Machine-learning estimates, not calculations

Q: What does ML-estimated r2SCAN+rVV10 give for the Tl(0001)/Ta₂O₅(110) interface (remark: this method failed a lab check: a work of adhesion's change between two substrates)?
A: The interfacial cleavage energy is 0.67 J/m2.

Task: estimate the ML-estimated r2SCAN+rVV10 result for a LaOF(100) [P4/nmm]/RuSb₂(010) [Pnnm] junction.
Answer: work of separation (WoS) 0.67 J/m2

Task: estimate the ML-estimated r2SCAN+rVV10 result for a BaPd(010) [Cmcm]/LaNi₂(110) [Fd3̄m] junction.
Answer: work of separation (WoS) 1.07 J/m2

Task: estimate the ML-estimated r2SCAN+rVV10 result for a Hf₃Te₂(001) [I4/mmm]/MoC(101̄1) [P6̄m2] junction.
Answer: work of separation (WoS) 1.22 J/m2

Task: estimate the ML-estimated r2SCAN+rVV10 result for a NiS(022̄1) [R3m]/PdHg(110) [P4/mmm] junction.
Answer: work of separation (WoS) 1.35 J/m2

Task: estimate the ML-estimated r2SCAN+rVV10 result for a MgO(100) [Fm3̄m]/FeAs₂(010) [Pnnm] junction.
Answer: work of separation (WoS) 0.46 J/m2

Q: What does ML-estimated r2SCAN+rVV10 give for a LuIr₂(110) [Fd3̄m]/FeCo(110) [Pm3̄m] junction?
A: The work of separation (WoS) is 3.96 J/m2.

Q: What does ML-estimated r2SCAN+rVV10 give for a Sn(101) [I4₁/amd]/TiTc(110) [Pm3̄m] junction?
A: The work of separation (WoS) is 2.96 J/m2.

Task: estimate the ML-estimated r2SCAN+rVV10 result for Fm-3m La(111) on P213 PtAl(110).
Answer: work of separation (WoS) 3.19 J/m2

Q: What does ML-estimated r2SCAN+rVV10 give for a NbN(101̄0) [P6̄m2]/Be(0001) [P6₃/mmc] junction?
A: The work of separation (WoS) is 2.2 J/m2.

Task: estimate the ML-estimated r2SCAN+rVV10 result for a CaTiO₃(100) [Pnma]/Bi₂GeTe₄(0001) [R3̄m] junction.
Answer: work of separation (WoS) 0.28 J/m2

Q: What does ML-estimated r2SCAN+rVV10 give for a Bi₂Ru₂O₇(111) [Fd3̄m]/FeP₂(010) [Pnnm] junction (remark: this method failed a lab check: work of separation)?
A: The work of separation (WoS) is 2.05 J/m2.